Estimated by a model fitted to DFT

| Compound | Space group | System | Theory | Remark | Result |
|---|---|---|---|---|---|
| gallium(III) arsenide (GaAs) | - | W dopant on a Ga site adjacent to an Y dopant on a Ga site | surrogate hybrid DFT (HSE06) | shallow levels aren't counted | (0/1-) charge transition level above the VBM 1.29 eV |
| wurtzite beryllia | P6_3mc, No. 186 | Cr hopping between interstitial positions, q=+2 | ML-hybrid DFT (HSE06) | - | migration barrier 1.76 eV |
| gallium(III) phosphide (GaP) | - | F interstitial adjacent to the P self-interstitial | ML-hybrid DFT (HSE06) | shallow levels aren't counted | (0/1-) charge transition level above the VBM 1.47 eV |
| 3C-SiC | F-43m | Cl on Si's site next to interstitial Li | ML-predicted hybrid DFT (HSE06) | shallow levels aren't counted | (2+/1+) charge transition level above the VBM 1.38 eV |
| gallium(III) nitride (GaN) | - | C dopant on a Ga site adjacent to the F interstitial | estimated hybrid DFT (HSE06) | - | Eb (neutral pair from neutral constituents, > 0 is attractive) 4.01 eV |
| silicon (Si) | - | Cl interstitial adjacent to the Na interstitial | ML-predicted hybrid DFT (HSE06) | - | Eb (EF = Ev + Eg/2, > 0 is attractive) -0.06 eV |
| fluorite calcium fluoride | - | B dopant on a Ca site adjacent to a Si dopant on a Ca site | ML-predicted hybrid DFT (HSE06) | shallow levels aren't counted | (4+/3+) charge transition level above the VBM 0.14 eV |
| aluminum nitride (AlN) | - | Ti hopping between interstitial positions, q=+4 | surrogate DFT (r2SCAN) | - | migration barrier 2 eV |
| theta-aluminum oxide | C2/m, No. 12 | O antisite on the Al site adjacent to a Zn dopant on an Al site | ML-hybrid DFT (HSE06) | shallow levels aren't counted | (2+/1+) charge transition level above the VBM 0.27 eV |
| hexagonal La2O3 | P-3m1 | Mg on La's site next to Na on La's site | estimated hybrid DFT (HSE06) | - | Eb (neutral pair from neutral constituents, > 0 is attractive) -0.17 eV |
| quartz (silicon dioxide) | P3_221, No. 154 | Sc dopant on a Si site adjacent to a Zr dopant on a Si site | ML-hybrid DFT (HSE06) | shallow levels aren't counted | (1+/0) charge transition level above the VBM 0.64 eV |
| 2H-MoS2 | P63/mmc | P on Mo's site next to interstitial N | ML-estimated hybrid DFT (HSE06) | shallow levels aren't counted | (0/1-) charge transition level above the VBM 1.34 eV |
| germanium (Ge) | - | S at a substitutional site adjacent to the Li interstitial | ML-predicted hybrid DFT (HSE06) | - | Eb (p-type limit, EF = Ev, > 0 is attractive) -0.13 eV |
| h-boron nitride | - | Be dopant on a B site adjacent to a Zn dopant on a B site | estimated hybrid DFT (HSE06) | - | Eb (Be_B (q = -1) + Zn_B (q = -1) ⇌ (Be_B–Zn_B) (q = -2), > 0 is attractive) -1.12 eV |
| C | Fd-3m | Sc on C's site next to Sc on C's site | ML-hybrid DFT (HSE06) | - | Eb (Sc_C (q = 0) + Sc_C (q = +1) ⇌ (Sc_C–Sc_C) (q = +1), > 0 is attractive) 5.41 eV |
| monoclinic HfO2 | P21/c | interstitial Fe next to interstitial Na | ML-estimated hybrid DFT (HSE06) | - | Eb (neutral pair from neutral constituents, > 0 is attractive) 0.55 eV |
| ceria (cerium dioxide) | Fm-3m, No. 225 | Hf dopant on a Ce site adjacent to a N dopant on an O site | ML-estimated hybrid DFT (HSE06) | - | Eb (Hf_Ce (q = 0) + N_O (q = +2) ⇌ (Hf_Ce–N_O) (q = +2), > 0 is attractive) 0.65 eV |
| MgO | Fm-3m | Te on O's site next to interstitial Ni | ML-hybrid DFT (HSE06) | - | Eb (Te_O (q = 0) + Ni_i (q = +1) ⇌ (Te_O–Ni_i) (q = +1), > 0 is attractive) 0.47 eV |
| bixbyite yttria | - | Hf dopant on an Y site adjacent to a P dopant on an Y site | surrogate hybrid DFT (HSE06) | shallow levels aren't counted | (1-/2-) charge transition level above the VBM 5.03 eV |
| tetragonal SrTiO3 | I4/mcm | I on O's site next to a vacancy of Ti | surrogate hybrid DFT (HSE06) | - | Eb (I_O (q = +1) + V_Ti (q = -2) ⇌ (I_O–V_Ti) (q = -1), > 0 is attractive) 2.38 eV |
| cubic boron arsenide | F-43m, No. 216 | Cl interstitial adjacent to the Ni interstitial | ML-predicted hybrid DFT (HSE06) | shallow levels aren't counted | (1+/0) charge transition level above the VBM 0.88 eV |
| rhombohedral perovskite LAO | - | P dopant on an O site adjacent to an Y dopant on an Al site | ML-hybrid DFT (HSE06) | shallow levels aren't counted | (3+/1+) charge transition level above the VBM 1.99 eV |
| HfSiO4 | I41/amd | C on O's site next to a vacancy of Si | ML-estimated hybrid DFT (HSE06) | shallow levels aren't counted | (2+/0) charge transition level above the VBM 3.37 eV |
| ZrO2 | P21/c | Lu migration by the vacancy mechanism, monoclinic, on Zr's site, paired with a vacancy of Zr, charge -5 | ML-estimated DFT (r2SCAN) | - | migration barrier 2.65 eV |